# ML estimates for known or invented materials (not first-principles results)

When monoclinic Cs18Mg3SnAu14 intermetallic in P21/c is calculated with ML-r2SCAN, the average lattice thermal conductivity κ_L at 300 K without isotope scattering (Boltzmann transport equation, r2SCAN) is 0.240 W/m·K.
We ran ML-r2SCAN+rVV10 on Al4Te5As5 in C2/m (at 300 K) and found that its isotopically pure κ_ph is 3.9 W/m·K.
We ran ML-r2SCAN on tetragonal FeNbBa2Se4O2 in P-4 (T = 300 K) and found that its isotopically pure κ_ph is 2.03 W/m·K.
We ran ML-r2SCAN on triclinic Ca2ZnN2 (calcium zinc nitride) in P-1 and found that its average lattice thermal conductivity κ_L at 300 K without isotope scattering (Boltzmann transport equation, r2SCAN) is 6.3 W/m·K.
When rhombohedral ZnSnN2 (zinc tin nitride) in R3m (T = 300 K) is calculated with ML-r2SCAN, the isotopically pure κ_ph is 23.5 W/m·K.
When Cd2PbO4 in I-4 (temperature: 300) is calculated with ML-r2SCAN, the average lattice thermal conductivity κ_L at 300 K without isotope scattering (Boltzmann transport equation, r2SCAN) is 4.0 W/m·K.
When SrAl2GeO6 in P312 is calculated with ML-r2SCAN, the average lattice thermal conductivity κ_L at 300 K without isotope scattering (Boltzmann transport equation, r2SCAN) is 9.0 W/m·K.
When monoclinic SnMgCaSiP4 in Pc (T = 300 K) is calculated with ML-r2SCAN+rVV10, the isotopically pure κ_ph is 3.6 W/m·K.